Surrogate-model predictions

Formula; Functional; Work of interfacial separation [J/m^2]
fcc Pt(110)/L21 Co2MnGe(100); surrogate r²SCAN+rVV10; 4.9
rhombohedral MgPdF6(01-12)/orthorhombic Gd3GaO6(110); surrogate r²SCAN+rVV10; 2.73